Provenance: each value below was estimated by a machine-learned model emulating the named method, and none was calculated or measured. Some random noise has been added.

Modelling Cl on Sb's site next to Si on Sb's site in zinc-blende GaSb (F-43m) with estimated HSE06, one finds that the pair binding energy (energy cost of separating the pair) for neutral defects is 0.8 eV.
Entry for the Hf_i defect at the interface between Sr and Si(111) (remark: an idealized interface): estimated r2SCAN segregation energy (dopant energy at the best interface site minus that inside the semiconductor) = -1.6 eV.
Evaluating the binding energy E_b for neutral defects (energy released on pairing) for a hydrogen substitutional on silicon neighboring a tantalum substitutional on germanium in zinc blende SiGe (an ordered alloy) with estimated HSE06 gives about 2.52 eV.
For the relaxed separation energy per unit area for an overlayer of Ag(111) on ZrN(001) with 1/2 ML of carbon at the buried interface (remark: not checked against measurements), the estimated r2SCAN value is 1.0 J m-2.
The estimated HSE06 pair binding energy (neutral pair from neutral constituents, positive = bound) for the vacancy-Ca pair (V_O–Ca_Ce) in ceria (cerium(IV) oxide) is 3.0 eV.
Question: For Na(110) on BaO(001) with a sheet density of 1.1e15 carbon atoms per cm² trapped beneath the film (remark: this method failed a lab check: a work of adhesion's change between two substrates), what is the interfacial work of separation in estimated r2SCAN+rVV10? Answer: about 0.35 J m-2.
For ruthenium at an interstitial site at an interface site in the amorphous Zn0.7Zr0.3O1.3/Si(100) stack (remark: an idealized interface; a learned potential made the glass), the segregation energy per dopant atom expected from estimated r2SCAN is -1.21 eV.
Question: For the interface between Au(111) and Ti-terminated Ti2SC(0001) containing 6.5 sulfur atoms per square nanometre (remark: this method has passed no lab check, and failed one on pairs that react), what is the relaxed separation energy per unit area in estimated r2SCAN+rVV10? Answer: 0.8 J m-2.
Based on estimated HSE06, the E_b for neutral pair from neutral constituents (positive means attraction) for As on O's site next to interstitial B in alpha-SnO (P4/nmm) is estimated at 1.3 eV.
